ML-r2SCAN predicts that the (10-11) surface of Sr4PdO6 in R-3c (from the bulk band edges) has an E_vac − E_VBM of 4.10 eV. ML-HSE06 gives HfGeSe3(101) surface in Pnma (from the bulk band edges) an E_vac − E_VBM of 5.22 eV. ML-r2SCAN gives Ra2BiVO6(010) surface in Cmc2_1 (from the bulk band edges) an E_vac − E_VBM of 5.46 eV. ML-r2SCAN predicts that Sr2Cu3O4Br2(103) surface in I4/mmm (from the bulk band edges) has an E_vac − E_VBM of 4.40 eV. ML-HSE06 predicts that La3TmTe6(010) surface in P2_12_12 (from the bulk band edges) (remark: 4f levels left out) has an E_vac − E_VBM of 5.14 eV. ML-r2SCAN+rVV10 gives C2H4Se6P2Sn2(210) surface in P2_1/c (from the bulk band edges) an E_vac − E_VBM of 5.21 eV. ML-r2SCAN predicts that Tb2O(CN2)2(110) surface in C2/c (from the bulk band edges) (remark: 4f levels left out) has an E_vac − E_VBM of 6.36 eV. ML-HSE06 gives the (10-11) surface of CrF3 in R-3c (from the bulk band edges) an E_vac − E_VBM of 10.27 eV. ML-r2SCAN+U gives ZnNi9O10(201) surface in P-1 (from the bulk band edges) an E_vac − E_VBM of 5.06 eV. ML-r2SCAN+rVV10 predicts that CsLiHfS3(001) surface in Cmcm (from the bulk band edges) has an E_vac − E_VBM of 4.89 eV. ML-r2SCAN+rVV10 gives the (0001) surface of Sb2GeS4 in R-3m (from the bulk band edges) an E_vac − E_VBM of 5.58 eV. ML-HSE06 predicts that Sr(OH)2·H2O(010) surface in Pmc2_1 (from the bulk band edges) has an E_vac − E_VBM of 6.71 eV.